Sr5GdV6In3O24 (Pc), (010) surface by ML-RPBE → C adsorption energy (RPBE) 3.98 eV